Estimates, from a fitted model

Columns: ML-estimated bandgap [electron volts]; ML-estimated shear modulus [GPa]; ML-estimated elastic modulus E [GPa]; ML-estimated static dielectric constant
BaCdSiO$_4$ 4.46 36.2 93 11
Cs2.3Rb0.7As 0.90 5.6 14.6 14
Ge0.55Si0.45 1.00 59 140 13
La$_{0.8}$Nd$_{0.2}$H$_3$ 1.99 43.0 105 24
Y$_4$GaSb$_{0.95}$Bi$_{0.05}$S$_9$ (Aea2) 2.15 30.0 78 18
Mo$_{0.92}$W$_{0.08}$O$_2$ 1.09 98 252 19
YbZr$_2$Zn$_2$F$_{15}$ 5.10 28.7 74 7.3
Sc$_{1.78}$Al$_{0.22}$TiO$_5$ 4.01 75 210 19
H$_5$SnGa$_{0.75}$C$_{0.25}$N$_2$Cl$_3$ 3.55 7.9 19.9 8
Tb$_{0.97}$Er$_{0.03}$AlV$_2$O$_8$ (I4$_1$/amd) 3.29 56 148 11
NbS6OsSr2 0.83 27.6 70 18
Rb$_{0.85}$K$_{0.15}$GeCl$_3$ (P2$_1$/m) 3.87 6.3 16.1 8
Eu$_6$W$_{10}$O$_{39}$ 3.73 41.4 106 11
ZrTe2Br12 2.45 6.0 15.3 8
AgHgSbS$_3$ 1.78 12.7 33.4 27
CuSbPbS1.04Se1.96 (Pmn21, orthorhombic) 1.02 16.6 42.0 34
KYbO$_2$ 4.47 49.0 128 13
Ca$_2$Sb$_2$S$_3$O$_2$ (P2$_1$/c) 2.34 20.5 52 28
Ce$_5$As$_2$S$_9$Cl$_3$ 2.27 24.1 62 13
Sr$_2$Ni$_2$HfSe$_5$ 0.71 26.1 69 20
Sr$_3$MgTe$_4$O$_{12}$ 3.81 27.8 70 10
KBaS3B 3.51 12.4 30.9 9
TbCu0.14Mn1.86O5 1.22 79 198 18
Na$_2$Gd$_4$Ag$_4$S$_9$ 2.18 25.7 65 17